Fm-3m KCl(100) on I41/a CaWO4(001)
functional: ML-r²SCAN+rVV10
remark: this method failed a lab check
interface separation energy: 0.44 J/m²

K2PtCl6(111) covered by Sr2Ge(001)
functional: ML-r²SCAN+rVV10
remark: this method failed a lab check
interface separation energy: 1.44 J/m²

C2/m Ca3V2O8(100) on C2/m SrBi2O4(100)
functional: ML-r²SCAN+rVV10
remark: this method failed a lab check
interface separation energy: 0.53 J/m²

OsAs$_{2}$(010) on top of CaO(100)
functional: ML-r²SCAN+rVV10
remark: this method failed a lab check
interface separation energy: 0.47 J/m²